Estimated by a model fitted to DFT

## C2/m Hf$_2$Te (100) grown on I-42d SiO$_2$ (110)
ML-predicted r²SCAN+rVV10 results
remark: this method failed a lab check: work of separation
interfacial work of separation: 1.8 J/m²

## Immm Nb3B4(001) on P21/c NdPO4(010)
ML-predicted r²SCAN+rVV10 results
remark: this method failed a lab check: work of separation
interfacial work of separation: 1.5 J/m²

## P6$_3$/mmc Zr (10-10) grown on Fddd TiSi$_2$ (001)
ML-predicted r²SCAN+rVV10 results
interfacial work of separation: 3.8 J/m²

## Be (0001)–CoSi$_2$ (110) interface
ML-predicted r²SCAN+rVV10 results
remark: this method has passed no lab check, and failed one on pairs that react
interfacial work of separation: 3 J/m²

## P6$_3$/mmc Zn (0001) grown on P4/mmm CoPt (001)
ML-predicted r²SCAN+rVV10 results
interfacial work of separation: 3.8 J/m²

## P-3m1 Ta2C(01-11) on Fm-3m VH2(111)
ML-predicted r²SCAN+rVV10 results
interfacial work of separation: 3.1 J/m²

## Fm-3m ZrC(100) on P4132 Mo3Al2C(100)
ML-predicted r²SCAN+rVV10 results
interfacial work of separation: 3.3 J/m²

## R-3 ZnTiO$_3$ (0001) grown on R-3c Ga$_2$O$_3$ (0001)
ML-predicted r²SCAN+rVV10 results
interfacial work of separation: 2.6 J/m²

## Fm-3m K$_2$SiF$_6$ (111) grown on R-3c TeO$_3$ (0001)
ML-predicted r²SCAN+rVV10 results
interfacial work of separation: 0.4 J/m²

## F-43m CuBr(110) on Pm-3m KMgF3(110)
ML-predicted r²SCAN+rVV10 results
interfacial work of separation: 0.4 J/m²

## Li(110) on B-ended ScB2(0001) (aluminium diboride structure)
ML-predicted r²SCAN+rVV10 results
remark: this method has passed no lab check, and failed one on pairs that react
interfacial work of separation: 4.2 J/m²

## Fm-3m ScAs (100) grown on P6$_3$/mmc ScTe (10-11)
ML-predicted r²SCAN+rVV10 results
interfacial work of separation: 1 J/m²

## I4/mmm MoSi$_2$ (101) grown on R-3m RbLuSe$_2$ (10-14)
ML-predicted r²SCAN+rVV10 results
remark: this method failed a lab check: work of separation
interfacial work of separation: 0.8 J/m²

## I4$_1$md NbAs (101) grown on R-3m HgIn (10-14)
ML-predicted r²SCAN+rVV10 results
interfacial work of separation: 1.8 J/m²

## R-3m Sb(0001) on Pnnm OsSb2(010)
ML-predicted r²SCAN+rVV10 results
remark: this method failed a lab check: work of separation
interfacial work of separation: 0.5 J/m²

## Pm-3m ZrRu (100) grown on Fm-3m Mg$_2$Sn (110)
ML-predicted r²SCAN+rVV10 results
remark: this method failed a lab check: work of separation
interfacial work of separation: 3 J/m²

## C2/m CuAl (11-2) grown on F-43m LuNiSb (110)
ML-predicted r²SCAN+rVV10 results
remark: this method failed a lab check: work of separation
interfacial work of separation: 2.5 J/m²

## Fm-3m MgS (100) grown on Fd-3m La$_2$Hf$_2$O$_7$ (110)
ML-predicted r²SCAN+rVV10 results
interfacial work of separation: 0.9 J/m²

## P6$_3$/mmc Ti$_3$Al (10-10) grown on Cmcm MgTi$_2$O$_5$ (001)
ML-predicted r²SCAN+rVV10 results
remark: this method failed a lab check: work of separation
interfacial work of separation: 3.4 J/m²

## Pt(111) on Al-ended AlB2(0001) (aluminium diboride structure)
ML-predicted r²SCAN+rVV10 results
remark: this method has passed no lab check, and failed one on pairs that react
interfacial work of separation: 4.8 J/m²

## P213 CoSi(110) on F-43m NbFeSb(110)
ML-predicted r²SCAN+rVV10 results
remark: this method failed a lab check: work of separation
interfacial work of separation: 3.6 J/m²

## Pnma NiGe(001) on C2/c BiVO4(010)
ML-predicted r²SCAN+rVV10 results
remark: this method failed a lab check: work of separation
interfacial work of separation: 1 J/m²

## Fd-3m SrPd$_2$ (111) grown on Pm-3m Sc$_3$InN (111)
ML-predicted r²SCAN+rVV10 results
interfacial work of separation: 2.3 J/m²

## I-42d AgGaTe$_2$ (101) grown on Pnna BiTaO$_4$ (010)
ML-predicted r²SCAN+rVV10 results
interfacial work of separation: 0.3 J/m²

## Cmcm Hf$_3$AlN (010) grown on P-3m1 Ni$_2$In$_3$ (01-11)
ML-predicted r²SCAN+rVV10 results
interfacial work of separation: 3.1 J/m²

## Cmcm ScGe (111) grown on Cmcm ZrSi$_2$ (010)
ML-predicted r²SCAN+rVV10 results
interfacial work of separation: 2.4 J/m²

## C2/m Ni3Sn4(001) on P4/mmm TaRu(110)
ML-predicted r²SCAN+rVV10 results
interfacial work of separation: 3.3 J/m²

## Fd-3m NdMg$_2$ (100) grown on Fm-3m RbH (110)
ML-predicted r²SCAN+rVV10 results
remark: this method failed a lab check: work of separation
interfacial work of separation: 0.9 J/m²

## Pm-3m SrHg (110) grown on P6/mmm YSi$_2$ (10-11)
ML-predicted r²SCAN+rVV10 results
interfacial work of separation: 1.4 J/m²

## Fd-3m HfW$_2$ (110) grown on Cmcm TiSi$_2$ (021)
ML-predicted r²SCAN+rVV10 results
interfacial work of separation: 4.8 J/m²

## Pnma ZrPtGe (100) grown on Pm-3m PdCu$_3$ (110)
ML-predicted r²SCAN+rVV10 results
interfacial work of separation: 4.2 J/m²

## P63/mmc Zr2InN(0001) on Pnma BeAl2O4(100)
ML-predicted r²SCAN+rVV10 results
remark: this method failed a lab check: work of separation
interfacial work of separation: 2.2 J/m²